Values estimated by a neural network for known or invented materials.

Cu2SnSiTe3Se (space group Cm) by ML-r2SCAN+rVV10 => hole mass 0.39 m₀